Machine-learning estimates, not calculations

Within estimated HSE06, the C(Sn)–Mo(Sn) complex in tetragonal rutile SnO₂ is found to have an E_b (isolated defects minus complex) for Fermi energy at the valence band edge of 0.19 eV.
Within surrogate HSE06, the Au(C)–In(Si) complex in 3C-SiC (remark: shallow levels aren't counted) is found to have a (+1/0) charge transition level below the CBM of 1.57 eV.
Within ML-estimated HSE06, the Be(Ge)–Li(Ge) complex in Ge is found to have an E_b (isolated defects minus complex) for Be(Ge)⁻² + Li(Ge)⁻¹ + h⁺ ⇌ (Be(Ge)-Li(Ge))⁻² of 0.25 eV.
The Zr(B)–Cᵢ complex in cubic BN was studied in ML-predicted HSE06, where its E_b (isolated defects minus complex) for Zr(B)⁰ + Cᵢ⁻¹ ⇌ (Zr(B)-Cᵢ)⁻¹ equals 3.6 eV.
Within ML-estimated HSE06, the Cu(Ga)–Coᵢ complex in GaSb is found to have an E_b (isolated defects minus complex) for neutral defects of 1.19 eV.
Within ML-HSE06, Cl on P's site next to Ti on Ga's site in zinc-blende GaP (space group F-43m) is found to have an E_b (isolated defects minus complex) for Cl(P)⁰ + Ti(Ga)⁻¹ ⇌ (Cl(P)-Ti(Ga))⁻¹ of 0.76 eV.
The Al(Mg)–S(O) complex in MgO was studied in ML-predicted HSE06 (remark: shallow levels aren't counted), where its (+3/+1) charge transition level above the VBM equals 0.15 eV.
Within ML-predicted HSE06, the Sc(Hf)–Si(Hf) complex in monoclinic HfO₂ (space group P2₁/c) (remark: shallow levels aren't counted) is found to have a (+1/0) charge transition level above the VBM of 0.5 eV.
Within ML-estimated HSE06, the N(O)–Re(Zr) complex in ordered Hf₀.₅Zr₀.₅O₂ (space group Pc) (an ordered alloy) (remark: shallow levels aren't counted) is found to have a (+1/0) charge transition level above the VBM of 3.33 eV.
B on Ti's site next to Y on Ti's site in anatase TiO2 (space group I41/amd) was studied in estimated HSE06 (remark: shallow levels aren't counted), where its (-1/-2) charge transition level above the VBM equals 1.45 eV.
Within ML-predicted HSE06, the Se(O)–Naᵢ complex in tetragonal SrTiO₃ (remark: shallow levels aren't counted) is found to have a (+7/+5) charge transition level above the VBM of 0.62 eV.
Within ML-HSE06, the As(Al)–Hf(Al) complex in AlN is found to have an E_b (isolated defects minus complex) for neutral defects of 1.14 eV.